Output of a DFT surrogate for materials that may not exist (not simulated directly)

InP(110) with a SrPbAs(10-12) (P63/mmc) overlayer by ML-r2SCAN+rVV10 with HSE06 band edges → ΔEv (SrPbAs relative to InP) 0.83 eV
GaSb(110) with a BaMgF4(010) overlayer by ML-r2SCAN+rVV10 with HSE06 band edges → ΔEv (BaMgF4 relative to GaSb) -6.25 eV
AlInN2(100) [wurtzite (11-20)] with a MgBr2(0001) overlayer by ML-r2SCAN+rVV10 with HSE06 band edges → ΔEv (MgBr2 relative to AlInN2) -2.37 eV
SrO(100) with a Rb3AuO(100) overlayer by ML-r2SCAN+rVV10 with HSE06 band edges → ΔEv (Rb3AuO relative to SrO) 1.26 eV
Pnma GaO2H(100) on Pmn21 Ag3PS4(100) by ML-r2SCAN+rVV10 with HSE06 band edges → ΔEv (GaO2H relative to Ag3PS4) -2.74 eV
Te2O5(001) with a ZnSe(110) overlayer, lattice match 2 by ML-r2SCAN+rVV10 with HSE06 band edges → ΔEv (ZnSe relative to Te2O5) 2.47 eV
LuN(100) with a LiNbO2(0001) overlayer by ML-r2SCAN+rVV10 with HSE06 band edges → ΔEv (LiNbO2 relative to LuN) 0.61 eV
PbTi3O7(100) with a LiBr(100) overlayer, lattice match 3 by ML-r2SCAN+rVV10 with HSE06 band edges → ΔEv (LiBr relative to PbTi3O7) -0.31 eV
ZnTe(110) with a cubic GeTe(100) overlayer, lattice match 2 by ML-r2SCAN+rVV10 with HSE06 band edges → ΔEv (GeTe relative to ZnTe) 0.77 eV
CaMoO4(101) with a monoclinic Al2O3(100) overlayer by ML-r2SCAN+rVV10 with HSE06 band edges → ΔEv (Al2O3 relative to CaMoO4) 0.17 eV
Ca2Nb2O7(110) with a Rb2TeCl6(100) overlayer, lattice match 2 by ML-r2SCAN+rVV10 with HSE06 band edges → ΔEv (Rb2TeCl6 relative to Ca2Nb2O7) -0.35 eV
R-3m Ba3V2O8(01-12) on Ibam Ba2ZnBi2(010) by ML-r2SCAN+rVV10 with HSE06 band edges → ΔEv (Ba3V2O8 relative to Ba2ZnBi2) -4.84 eV
Fm-3m K2Se(110) on F-43m InP(100) by ML-r2SCAN+rVV10 with HSE06 band edges → ΔEv (K2Se relative to InP) -0.86 eV
cubic C(111) with a NaErS2(0001) overlayer by ML-r2SCAN+rVV10 with HSE06 band edges (remark: 4f levels left out) → ΔEv (NaErS2 relative to C) 2.01 eV
CuGaTe2(103) with a ZnSe(110) overlayer by ML-r2SCAN+rVV10 with HSE06 band edges → ΔEv (ZnSe relative to CuGaTe2) -1.10 eV
La2TiO5(100) with a ScAlN2(100) [wurtzite (11-20)] overlayer, lattice match 3 by ML-r2SCAN+rVV10 with HSE06 band edges → ΔEv (ScAlN2 relative to La2TiO5) 2.01 eV
CaNb2O4(100) with a BaO(100) overlayer, lattice match 2 by ML-r2SCAN+rVV10 with HSE06 band edges → ΔEv (BaO relative to CaNb2O4) -2.08 eV
Pm-3m KTaO3(110) on F-43m SiC(110) by ML-r2SCAN+rVV10 with HSE06 band edges → ΔEv (KTaO3 relative to SiC) -2.50 eV
triclinic HfZrO4(001) [baddeleyite (001)] with a CoCr2O4(100) overlayer, lattice match 2 by ML-r2SCAN+rVV10 with HSE06 band edges → ΔEv (CoCr2O4 relative to HfZrO4) 1.33 eV
Mg4Ta2O9(0001) with an AlN(11-20) overlayer by ML-r2SCAN+rVV10 with HSE06 band edges → ΔEv (AlN relative to Mg4Ta2O9) 1.94 eV
ZrCl2(0001) with a PbSe(111) overlayer by ML-r2SCAN+rVV10 with HSE06 band edges → ΔEv (PbSe relative to ZrCl2) 0.39 eV
Te(10-10) with a HfSiO4(110) overlayer by ML-r2SCAN+rVV10 with HSE06 band edges → ΔEv (HfSiO4 relative to Te) -4.43 eV
RuSi(110) with a Cu2ZnSiTe4(001) overlayer by ML-r2SCAN+rVV10 with HSE06 band edges → ΔEv (Cu2ZnSiTe4 relative to RuSi) -0.13 eV
GeSb2Te4(0001) with a Si(100) overlayer by ML-r2SCAN+rVV10 with HSE06 band edges → ΔEv (Si relative to GeSb2Te4) -0.37 eV
BaZrO3(110) with a Li2Te(111) overlayer by ML-r2SCAN+rVV10 with HSE06 band edges → ΔEv (Li2Te relative to BaZrO3) 2.46 eV
MoSe2(0001) with a cubic GaN(110) overlayer, lattice match 2 by ML-r2SCAN+rVV10 with HSE06 band edges → ΔEv (GaN relative to MoSe2) -1.05 eV
Fm-3m PbSe(110) on P63/mmc InSe(0001) by ML-r2SCAN+rVV10 with HSE06 band edges → ΔEv (PbSe relative to InSe) 1.03 eV
NdSe2(100) with an Ag2GeS3(010) overlayer by ML-r2SCAN+rVV10 with HSE06 band edges (remark: 4f levels left out) → ΔEv (Ag2GeS3 relative to NdSe2) -0.47 eV
BaZrO3(100) with a MoO3(100) overlayer by ML-r2SCAN+rVV10 with HSE06 band edges → ΔEv (MoO3 relative to BaZrO3) -1.98 eV
LaP(100) with a SrF2(110) overlayer by ML-r2SCAN+rVV10 with HSE06 band edges → ΔEv (SrF2 relative to LaP) -6.34 eV
TiO2(100) (P42/mnm) with a cubic SrZrO3(110) overlayer by ML-r2SCAN+rVV10 with HSE06 band edges → ΔEv (SrZrO3 relative to TiO2) -0.35 eV
R-3m RbSmO2(0001) on P-6m2 GaSe(0001) by ML-r2SCAN+rVV10 with HSE06 band edges (remark: 4f levels left out) → ΔEv (RbSmO2 relative to GaSe) 0.89 eV